| Crystal | Symmetry | Method | Result |
|---|---|---|---|
| Ba₂CaInV₂F₁₄ | No. 15 | ML-r2SCAN+U | ρ_calc 4.65 g/cm^3 |
| Mg₂MoO₅(101̄) slab | No. 12 | ML-r2SCAN | offset of occupied surface levels above the VB edge 0.255 eV |
| Y₁₀Ni₆AgSe₇ | No. 199 | ML-r2SCAN | atomisation energy per atom 5.02 eV/atom |
| CaLa₂Ni₆ | No. 164 | ML-r2SCAN | dip reflectance 51.0 % |